Estimated by a model fitted to DFT

crystal	space group	case	functional	remark	result
4H-silicon carbide	-	complex formed by an interstitial fluorine atom and aluminum replacing carbon	surrogate DFT-HSE06	shallow levels aren't counted	(+2/+1) defect level above the top of the valence band 0.76 eV
α-quartz silica	No. 154	complex formed by zinc replacing silicon and carbon replacing oxygen	ML-estimated DFT-HSE06	shallow levels aren't counted	(+2/+1) defect level above the top of the valence band 2.67 eV
monoclinic HfO2	P21/c	B on Hf's site next to C on Hf's site	ML-estimated DFT-HSE06	shallow levels aren't counted	(−1/−3) defect level above the top of the valence band 4.29 eV
θ-Al2O3	C2/m	B on Al's site next to Hf on Al's site	surrogate DFT-HSE06	shallow levels aren't counted	(+2/+1) defect level above the top of the valence band 0.14 eV
ZnO (zinc oxide)	-	complex formed by an interstitial hydrogen atom and molybdenum replacing zinc	ML-predicted DFT-HSE06	shallow levels aren't counted	(+4/+3) defect level above the top of the valence band 0.45 eV
zinc-blende SiGe	F-43m	vacancy of Ge next to interstitial Be, an ordered alloy	ML-predicted DFT-HSE06	shallow levels aren't counted	(−1/−2) defect level above the top of the valence band 0.91 eV
AlN (aluminum nitride)	-	complex formed by zirconium replacing aluminum and scandium replacing aluminum	surrogate DFT-HSE06	shallow levels aren't counted	(+1/0) defect level above the top of the valence band 4.26 eV
c-indium oxide	-	complex formed by an interstitial sodium atom and molybdenum replacing indium	estimated DFT-HSE06	shallow levels aren't counted	(+3/+2) defect level above the top of the valence band 1.98 eV
GaN (gallium nitride)	-	complex formed by a missing nitrogen atom and niobium replacing gallium	ML-predicted DFT-HSE06	shallow levels aren't counted	(+3/+2) defect level above the top of the valence band 1.21 eV
HfZrO₄ (HZO)	No. 7	complex formed by an interstitial copper atom and lithium replacing hafnium, ordered arrangement of the alloy atoms	ML-DFT-HSE06	shallow levels aren't counted	(+2/+1) defect level above the top of the valence band 0.88 eV
2H-molybdenum disulfide	-	complex formed by antisite sulfur on the molybdenum sublattice and rhenium replacing molybdenum	surrogate DFT-HSE06	shallow levels aren't counted	(+1/0) defect level above the top of the valence band 0.32 eV
beta-gallium oxide	No. 12	complex formed by interstitial oxygen and an interstitial cobalt atom	ML-estimated DFT-HSE06	shallow levels aren't counted	(+1/0) defect level above the top of the valence band 2.39 eV
diamond cubic Si	Fd-3m	Pd on Si's site next to Pt on Si's site	surrogate DFT-HSE06	shallow levels aren't counted	(−1/−2) defect level above the top of the valence band 1.05 eV